Estimated by a model fitted to DFT

Q: What does ML-estimated r2SCAN+rVV10 give for the sodium tantalate (010) (orthorhombic perovskite type)/iridium(111) interface (remark: this method failed a lab check: a work of adhesion's change between two substrates)?
A: The ideal work of separation is 0.81 J m-2.

Q: What does ML-estimated r2SCAN+rVV10 give for cubic gallium nitride (110) on orthorhombic tetraindium tritelluride (010)?
A: The ideal work of separation is 0.64 J m-2.

Task: estimate the ML-estimated r2SCAN+rVV10 result for Cmcm YGe(010) on P-62m TaN(10-11).
Answer: ideal work of separation 2.58 J m-2

Task: estimate the ML-estimated r2SCAN+rVV10 result for trigonal IrGe4(0001) on hexagonal zirconium(0001).
Answer: ideal work of separation 3.88 J m-2

Task: estimate the ML-estimated r2SCAN+rVV10 result for Pm-3m SrMg(110) on Pnma Sr3GeO(100) (remark: this method failed a lab check: work of separation).
Answer: ideal work of separation 0.73 J m-2

Task: estimate the ML-estimated r2SCAN+rVV10 result for Pm-3m Ca3BiN(110) on Fm-3m BaSe(100).
Answer: ideal work of separation 0.54 J m-2

Q: What does ML-estimated r2SCAN+rVV10 give for tetragonal zinc cyanamide (110) on tetragonal silver aluminum selenide (110)?
A: The ideal work of separation is 0.48 J m-2.

Task: estimate the ML-estimated r2SCAN+rVV10 result for tantalum nitride (10-10) (P-6m2) on tetragonal V8N(110).
Answer: ideal work of separation 3.99 J m-2

Task: estimate the ML-estimated r2SCAN+rVV10 result for cubic MgAu(110) on orthorhombic nickel diantimonide (010).
Answer: ideal work of separation 1.29 J m-2

Task: estimate the ML-estimated r2SCAN+rVV10 result for hexagonal lanthanum(0001) on orthorhombic nickel diantimonide (101).
Answer: ideal work of separation 2.53 J m-2

Task: estimate the ML-estimated r2SCAN+rVV10 result for orthorhombic Ba2ZnSb2(010) on cubic zinc thioaluminate (100).
Answer: ideal work of separation 0.84 J m-2

Q: What does ML-estimated r2SCAN+rVV10 give for I41/amd Mo2N(001) on P-4m2 CdZnTe2(100) [zincblende (110)] (remark: this method failed a lab check: work of separation)?
A: The ideal work of separation is 1.55 J m-2.

Task: estimate the ML-estimated r2SCAN+rVV10 result for rhombohedral PdCoO2(0001) on cubic silver(100).
Answer: ideal work of separation 3.21 J m-2

Q: What does ML-estimated r2SCAN+rVV10 give for tetragonal pentamolybdenum trisilicide (110) on tetragonal molybdenum dioxide (100)?
A: The ideal work of separation is 2.6 J m-2.

Task: estimate the ML-estimated r2SCAN+rVV10 result for Pnma Ir2Si(100) on Pm-3m SrTl(110).
Answer: ideal work of separation 2.94 J m-2

Q: What does ML-estimated r2SCAN+rVV10 give for P63/mcm Hf5Si3(0001) on Fm-3m CaF2(111) (remark: this method failed a lab check: work of separation)?
A: The ideal work of separation is 0.96 J m-2.